Compound	Space group	Method	Remark	Result
Y₂SiO₅(10-1) (C2/c)/CuInSe₂(101) (I-42d) interface	-	ML-r2SCAN+rVV10	this method failed a lab check	W_sep 0.74 J m-2
orthorhombic Rb₂Ni₂(SO₄)₃	Fdd2	ML-HSE06	-	estimated electronic band gap 5.52 eV